## monolayer arsenene on Zn(10-10)
ML-r2SCAN+rVV10 with HSE06 band edges results
remark: this method failed a lab check
electron Schottky barrier: 0.74 eV

## monolayer PtS2 on Ag(111)
ML-r2SCAN+rVV10 with HSE06 band edges results
remark: this method failed a lab check
electron Schottky barrier: 0.81 eV

## monolayer GaTe on a Pb (111) electrode
ML-r2SCAN+rVV10 with HSE06 band edges results
remark: this method failed a lab check
electron Schottky barrier: 0.44 eV

## monolayer ZrS$_2$ on a PdBi$_2$ electrode
ML-r2SCAN+rVV10 with HSE06 band edges results
remark: this method failed a lab check
electron Schottky barrier: 0.28 eV

## monolayer MoSe$_2$ on a TaS$_2$ electrode
ML-r2SCAN+rVV10 with HSE06 band edges results
remark: this method failed a lab check
electron Schottky barrier: 1.77 eV

## monolayer Bi2Te3 on Ta2Se
ML-r2SCAN+rVV10 with HSE06 band edges results
remark: this method failed a lab check
electron Schottky barrier: -0.73 eV

## monolayer HfSe2 on Ga(010)
ML-r2SCAN+rVV10 with HSE06 band edges results
remark: this method failed a lab check
electron Schottky barrier: 0.22 eV

## monolayer GaSe on a VTe$_2$ electrode
ML-r2SCAN+rVV10 with HSE06 band edges results
remark: this method failed a lab check
electron Schottky barrier: 1.42 eV